Every entry in this file is a machine-learned estimate of what the listed functional would return, not a calculated or measured result. Some random noise has been added.

In estimated HSE06, the E_bind (neutral pair from neutral constituents, energy cost of separating the pair) associated with the Mn(i)–H(Si) center in zinc-blende Si0.5Ge0.5 (F-43m, No. 216, ordered alloy phase) is about 2.6 eV.
At the estimated r2SCAN level, the work of separation for Ag (111) on Ta-terminated tungsten carbide-type TaN (0001) with C at 1/4 monolayer coverage where the two meet (remark: not checked against measurements) is 2.30 J/m².
The value we adopt for the estimated HSE06 binding energy for neutral pair from neutral constituents (positive = bound) of Br on Ge's site next to interstitial Mo in diamond-cubic Ge (Fd-3m) is about 1.8 eV.
As for the interface between Au (001) and SnO₂ (100) containing S impurities at 9.9e14 cm⁻² (remark: not checked against measurements), the relaxed work of separation with estimated r2SCAN comes out at about 0.0 J/m².
